Surrogate-model predictions

[ML-predicted DFT-HSE06] diamond cubic Si, Cl–Sn defect pair (Cl(Si)–Sn(Si)): binding energy for Fermi energy at the conduction band edge (positive means attraction) = 0.49 eV
[surrogate DFT-HSE06] tetragonal SrTiO3, Cu–H defect pair (Cu(Sr)–H(i)): binding energy for Fermi energy at the conduction band edge (positive means attraction) = 0.58 eV
[ML-DFT-HSE06] m-ZrO2, Cl–W defect pair (Cl(O)–W(Zr)) (remark: shallow levels aren't counted): (1−/0) acceptor level above the valence band = 4.74 eV
[ML-DFT-HSE06] anatase (TiO2), Mg–Nb defect pair (Mg(Ti)–Nb(Ti)) (remark: shallow levels aren't counted): (1+/2+) double donor level above the valence band = 0.71 eV
[ML-DFT-HSE06] B4 ZnO, Mn–Te defect pair (Mn(Zn)–Te(O)): binding energy for neutral defects (positive means attraction) = 0.36 eV
[ML-DFT-HSE06] beta-Ga2O3 (space group C2/m), La on Ga's site next to Sc on Ga's site: binding energy for (La(Ga)–Sc(Ga))¹⁺ formed from La(Ga)¹⁺ + Sc(Ga)⁰ (positive means attraction) = 0.11 eV
[ML-estimated DFT-HSE06] bixbyite Sc2O3, Mg–vacancy defect pair (Mg(Sc)–Va(Sc)): binding energy for (Mg(Sc)–Va(Sc))¹⁻ formed from Mg(Sc)¹⁻ + Va(Sc)⁰ (positive means attraction) = 0.29 eV
[estimated DFT-r2SCAN] α-quartz SiO2, H diffusing interstitially, singly negative: migration barrier = 0.74 eV